Estimates for ideal, clean interfaces

Q: What does estimated r²SCAN+rVV10 give for Hf3Si2(100) on an OsP2(010) substrate (remark: this method failed a lab check: work of separation)?
A: The work per unit area to separate the interface into two free surfaces is 3.35 J m⁻².